ML estimates for materials that may not exist (not simulated directly).

## InGaAs (In content 50%)/AlAsSb (Sb content 43.75%) interface on In0.625Al0.375As(001)
ML-HSE06 + spin-orbit coupling results
remark: this method failed a lab check
CBM of AlAs0.5625Sb0.4375 relative to In0.5Ga0.5As: 0.85 eV

## Si0.7Sc0.3O1.32N0.35 glass
an ML model of a learned potential results
specific mass: 2.82 g/cm³

## Ta2GaC (0001) (P63/mmc) contact on HgF2 (110) (Fm-3m)
ML-r²SCAN+rVV10 with HSE06 band edges results
remark: this method failed a lab check
electron barrier height: -0.21 eV

## Al0.9Sc0.1O0.91N0.39 glass
an ML model of a learned potential results
specific mass: 3.08 g/cm³

## Se54Te30Si10As6 glass
ML-r²SCAN with HSE06's shift results
remark: a learned potential made the glass; this method failed a lab check
predicted optical band gap (Tauc): 1.03 eV

## VPd5Pt6 [Cmmm]
ML-DFT-r2SCAN results
Drude plasma frequency: 4.58 eV

## bilayer Nb3STe6
ML-r²SCAN+rVV10 results
remark: this method failed a lab check
separation energy per unit area: 0.367 J m⁻²

## K2CsAlO3 [Cmme]
ML-DFT-r2SCAN results
remark: without LO-TO splitting
top zone-centre optical mode: 763 cm-1

## LaOs2/Si (001) interface, with interfacial S
ML-r²SCAN with HSE06 band edges results
remark: this method failed a lab check
electron barrier height: 0.30 eV

## Pd6GaSn5 [Cmmm]
ML-DFT-r2SCAN results
Drude plasma frequency: 5.93 eV

## Im-3m Nb(110) on Fd-3m ZnCr2O4(100)
ML-r²SCAN+rVV10 with HSE06 band edges results
remark: this method failed a lab check
electron barrier height: 1.86 eV

## amorphous Fe71Ca16Sc13
ML-DFT-r2SCAN results
remark: a learned potential made the glass
gravimetric density: 5.15 g/cm³

## InGa2Sb3 [Cmc21]
ML-DFT-r2SCAN results
static dielectric constant ε_0: 16.7

## crystalline Ti3VN4 gate electrode on a-HfSiO4
ML-DFT-r2SCAN results
remark: a learned potential made the glass; this method failed a lab check
metal gate effective work function: 4.07 eV

## CaFe2N2 [Fddd]
ML-DFT-r2SCAN results
ΔH_f: -0.49 eV per atom

## PdW gate electrode on a-HfO2, with 2 O/nm² at the interface
ML-DFT-r2SCAN results
remark: a learned potential made the glass; this method failed a lab check
metal gate effective work function: 4.51 eV

## La2O3-SiO2-TiO2 glass (39.9 mol% La2O3 and 4.2 mol% TiO2, balance SiO2)
an ML model of a learned potential results
specific mass: 4.89 g/cm³

## BaTmCuS3 [R-3m]
ML-DFT-r2SCAN results
m_h: 0.96 m_0

## PdHfO4 [P2/c]
ML-DFT-r2SCAN results
orientation-averaged linear expansion coefficient α(300 K): 4.5 ppm/°C

## Sn7PbO16 [Immm], Cl_O
ML-r²SCAN with HSE06 band edges results
remark: further charges may be stable
(+1/0) donor level above the valence band: 2.34 eV

## Y2MgHfS6 [P21/c]
ML-DFT-HSE06 results
high-frequency dielectric constant: 6.36

## amorphous Al57Hf36Ge7 oxide
ML-r²SCAN+rVV10 results
remark: a learned potential made the glass
formation energy per atom: -3.31 eV per atom

## CuSi [P213]
ML-r²SCAN, quasi-harmonic to first order results
direction-averaged linear expansion coefficient α_L(300 K) computed with the r2SCAN functional: 16.1 ppm/°C

## R-3m YOF(0001) on I-42d CuGaSe2(101)
ML-r²SCAN+rVV10 with HSE06 band edges results
VBM of YOF relative to CuGaSe2: -2.52 eV